Compound, Symmetry, System, Theory, Remark, Result
"crystalline MoCoN2 on amorphous Al2O3, with 2 O/nm² at the interface", -, -, ML-r²SCAN, a learned potential made the glass; this method failed a lab check, effective work function 4.65 eV
Sc3PC2(0001) surface, "P6_3/mmc, No. 194", -, ML-r²SCAN, -, surface energy 1.67 J/m²
YHf3, "Pm-3m, No. 221", -, ML-r²SCAN+rVV10, -, bulk modulus 82 GPa
"InGaAs (In content 50%)/In0.1875Ga0.8125As0.6875Sb0.3125 heterojunction, strained to InP (110)", -, -, ML-HSE06 + SOC, this method failed a lab check, hole barrier from the first layer into the second -0.31 eV
CuHfSi, "P6_3/mmc, No. 194", -, ML-r²SCAN, -, estimated band gap 0.00 eV
Zn3Sb2(101) [P4_2/nmc] with a monoclinic Ta2O5(110) overlayer, -, -, ML-r²SCAN+rVV10, this method failed a lab check, work of separation 0.86 J/m²
"La0.5Bi0.5Sc0.75In0.25O3/CaTiO3 heterojunction, strained to LaAlO3 (001)", -, -, an ML model of a dielectric-dependent hybrid + SOC, this method failed a lab check, hole barrier from the first layer into the second 1.10 eV
DyIn3Al12, "R-3m, No. 166", -, ML-r²SCAN, -, energy of formation -0.04 eV per atom
Hg3In4S(01-12) surface, "R-3m, No. 166", -, ML-r²SCAN+rVV10, -, surface energy 0.55 J/m²
Al2CdS4, "Fd-3m, No. 227", at 300 K, ML-r²SCAN, -, isotopically pure lattice thermal conductivity 7.0 W/(m K)
VCo3Si6, "P-4c2, No. 116", "neutral Si vacancy, Si-rich", ML-r²SCAN, -, defect formation energy 1.72 eV
KPo3Sn10Se26(010) surface, "Pm, No. 6", -, an ML model of the study of adsorption in HSE06 (starting from r²SCAN's structures), -, adsorption energy of S by HSE06 0.28 eV
amorphous Al74La15Zr11 oxide, -, -, ML-r²SCAN+rVV10, a learned potential made the glass, formation energy -3.38 eV/atom
KSr2YTe4, Cmmm, (100) surface, ML-r²SCAN+rVV10, -, ionization potential 4.74 eV
La2MnScS6, "P2_1/c, No. 14", -, ML-r²SCAN, -, hole mass 1.77 m_e
Si59Fe32Hf9 glass, -, -, ML-r²SCAN, a learned potential made the glass, density 6.53 g/cm³
Sc3VCo5, C2/c, -, ML-r²SCAN, -, shear modulus 47.3 GPa
NiTi7Re7O24(PO4), "P1, No. 1", -, ML-r²SCAN+U, -, bulk modulus 184 GPa
"LaSc0.25In0.75O3/Sr0.5Pb0.5HfO3 heterojunction, strained to PrScO3 (001)", -, -, an ML model of a dielectric-dependent hybrid + SOC, this method failed a lab check, electron barrier from the first layer into the second -0.89 eV
"β-Ga2O3/β-(Al0.625Gd0.375)2O3 heterojunction, strained to β-Al1.5In0.25Ga0.25O3 (010)", -, -, an ML model of a dielectric-dependent hybrid + SOC, this method failed a lab check, electron barrier from the first layer into the second 1.93 eV
Y6Mn2Ag4PdBr22(10-14) surface, "R-3, No. 148", -, ML-r²SCAN+rVV10, -, ionization potential 5.93 eV
CoRu6Ga, "P4/mmm, No. 123", -, ML-LDA, -, bulk modulus 300 GPa
Na8Zr18B27, "P-3m1, No. 164", -, ML-r²SCAN, -, shear modulus 50 GPa
CeMg7In6O14(12-32) surface, "R-3, No. 148", -, ML-r²SCAN, -, surface energy 0.59 J/m²
Li8As2Te, R-3m, As on Te's site, ML-HSE06, further charges may be stable, transition level above valence band (0/-1) 0.21 eV
TlAl2F7, "C2/m, No. 12", -, ML-HSE06, -, estimated band gap 6.63 eV
69SiO2–31MgO glass (mol%), -, -, ML-r²SCAN, a learned potential made the glass, estimated gap with tail states 4.39 eV
Pd3Al(110) surface, "I4/mcm, No. 140", -, ML-r²SCAN, -, work function 4.53 eV
Sc5SiN5, P4/mmm, -, ML-r²SCAN, -, resistivity at 300 K 25.6 μΩ cm
58La2O3–42Ta2O5 glass (mol%), -, -, ML-r²SCAN+rVV10, a learned potential made the glass, Young's modulus 85 GPa
amorphous Si0.6Al0.4O1.8 on monolayer WSe2, -, -, ML-r²SCAN with hybrid band edges, a learned potential made the glass; this method failed a lab check, electron barrier 1.87 eV
VIr(110) surface, "P4/nmm, No. 129", -, ML-r²SCAN, -, work function 4.79 eV